ML-HSE06 hybrid DFT gives Hf2Ni2Ir4B (I4/mmm) an estimated band gap of 0.00 eV.
ML-r²SCAN+U gives Nd2MnPdO6 (P2_1/c, #14) a shear modulus of 67 GPa.
ML-r2SCAN meta-GGA predicts that amorphous SiO2/HfO2 with an oxide layer of 75% Mo and 25% Ta (remark: a learned potential made the glass; this method failed a lab check; the HfO2 is largely crystalline) has a threshold shift of -0.265 V.
ML-HSE06 hybrid DFT predicts that Te_In in LiInTe2 (lithium indium telluride) (I-42d, #122) (remark: further charges may be stable) has a transition level above valence band (0/-1) of 1.24 eV.
ML-HSE06 hybrid DFT gives the (10-17) facet of NaRhO2 (R-3m, #166) (from the bulk band edges) an ionization potential of 4.41 eV.
an ML model of the study of a defect (r²SCAN, against HSE06's band edges, with one trapped carrier's self-interaction removed) predicts that Zr on Y's site in Y2Ge2O7 (Fd-3m) (remark: further charges may be stable) has a defect's formation energy in mid-gap, under the growth that favours it of -0.20 eV.
ML-r²SCAN+rVV10 predicts that Pu2Sc4HgCl2O12 (C2/m, #12) has an estimated band gap of 0.76 eV.
ML-DD-RSH-CAM predicts that Nb_Th in skutterudite ThOs4As12 (remark: further charges may be stable) has a transition level above valence band (+1/0) of 0.11 eV.